| Crystal | Space group | Theory | Modulus of elasticity [GPa] |
|---|---|---|---|
| Y5PdCu4 | P4/mmm | ML-r2SCAN | 93 |
| Bi2 Sn2 Ta1 | R3m, #160 | ML-r2SCAN | 41.7 |
| Ni1 Ti2 V3 | Cmcm, #63 | ML-r2SCAN | 169 |
| Br1 Cd1 F1 | P4/nmm, #129 | ML-r²SCAN+rVV10 | 43.7 |
| Ge4 Mg1 S3 Se6 | Pmn21, #31 | ML-r²SCAN+rVV10 | 30.5 |
| Ti2NbPt3 | Imma | ML-r2SCAN | 271 |
| Al3 Ca2 Ru1 | P63/mmc, #194 | ML-r2SCAN | 124 |
| Ag10 Al2 Ca1 | Fmmm, #69 | ML-r2SCAN | 73 |
| Au4 Ga1 La4 | I4/mmm, #139 | ML-r2SCAN | 39.7 |
| HgGa6SiAs8 | Cm | ML-r2SCAN | 108 |
| Ru2 Si1 Ta1 | I4/mmm, #139 | ML-r2SCAN | 248 |
| Ca1 Ni2 P2 | I4/mmm, #139 | ML-r2SCAN | 203 |
| Hf1 Pd1 Rh1 Sc1 | F-43m, #216 | ML-r2SCAN | 109 |
| CuMn2ZrO6 | Fmm2 | ML-r²SCAN+U | 177 |
| As2 Co1 Fe1 | Cm, #8 | ML-r2SCAN | 178 |
| CaNi4Ge2 | Cmmm | ML-r2SCAN | 145 |
| GeLa2Te7 | P-3m1 | ML-r²SCAN+rVV10 | 39.1 |
| Bi1 Gd4 Sb7 Si4 Zn2 | P-3m1, #164 | ML-r2SCAN | 75 |
| Ag1 Au4 Hg1 Sr8 | R3m, #160 | ML-r2SCAN | 28.1 |
| B3 Co16 Ge3 Nb8 | Pmma, #51 | ML-r2SCAN | 298 |
| ordered Sn0.75Ge0.25Br2 | Immm, #71 | ML-r2SCAN | 16.1 |
| Au2Ru3 | P-3m1 | ML-r²SCAN+rVV10 | 198 |
| PtIr2Te4 | Fd-3m | ML-r2SCAN | 97 |
| Bi1 La4 Se1 Te2 | P2/m, #10 | ML-r²SCAN+rVV10 | 80 |
| Co2 Ga3 Ni1 | Cmcm, #63 | ML-r2SCAN | 186 |
| Al2 Ca8 Ge1 Lu2 Te5 | Amm2, #38 | ML-r²SCAN+rVV10 | 70 |
| Ge1 Mo1 Se5 | P1, #1 | ML-r²SCAN+rVV10 | 37.1 |
| Ba4 Si6 Tc61 | P321, #150 | ML-r2SCAN | 158 |
| Se2 Zn1 | Pa-3, #205 | ML-r²SCAN+rVV10 | 80 |
| N1 Ta1 Zr3 | Pmn21, #31 | ML-r2SCAN | 181 |
| Ag4 Mn3 S16 V5 | R-3m, #166 | ML-r²SCAN+rVV10 | 61 |
| Ag2 Al3 Ca5 Cu2 | P4mm, #99 | ML-r2SCAN | 53 |